Approximate values from a learned model for known or invented materials (not calculations).

In0.5625Al0.4375P/In0.375Al0.5625Ga0.0625As0.125P0.875 on GaAs(001) was studied in ML-HSE06 with spin–orbit coupling (remark: this method failed a lab check), where its conduction-band edge of In0.375Al0.5625Ga0.0625As0.125P0.875 above that of In0.5625Al0.4375P equals -0.08 eV.
NiGeS3 (R3c) was studied in ML-r2SCAN+rVV10, where its estimated band-gap energy equals 0.53 eV.
Within ML-r2SCAN+rVV10, a neutral Ga vacancy in Y4FeGa12 (Im-3m) (Ga-rich) is found to have an E_f of 1.12 eV.
Within ML-r2SCAN, SrAu2Ga (P63/mmc) is found to have a plasma frequency of 5.83 eV.